crystal	functional	remark	n-type SBH [eV]
I4/mmm TiH2(101) on I-42d CuInS2(101)	ML-r²SCAN+rVV10 with HSE06 band edges	this method failed a lab check	0.17